| formula | space group | method | cohesive energy [eV atom⁻¹] |
|---|---|---|---|
| Sn2Pd4Ga3Zn | P-4m2 | ML-DFT (r2SCAN) | 3.7 |
| RhZr4S8 | C2/m | ML-DFT (r2SCAN) | 5.6 |
| Tl2MnSe2S | C2/m | ML-DFT (r2SCAN) | 3.1 |
| Rh4AuAl5 | P4/mmm | ML-DFT (r2SCAN) | 5.3 |
| Ti4PdAu | P4/mmm | ML-DFT (r2SCAN) | 4.8 |
| Hf4InC2S | P-6m2 | ML-DFT (r2SCAN) | 6.9 |
| Li2AgSn | F-43m | ML-DFT (r2SCAN) | 2.7 |
| Y2CoSbSe6 | P2_1/m | ML-DFT (r2SCAN) | 4.2 |
| ScCo2SbC | Cmcm | ML-DFT (r2SCAN) | 5.0 |
| Ca8CdZr7Cl48 | R-3 | ML-DFT (r2SCAN) | 4.1 |
| Cs5KGe9Pb4Au | P2 | ML-DFT (r2SCAN) | 2.9 |
| K2Au | I4/mcm | ML-DFT (r2SCAN) | 1.9 |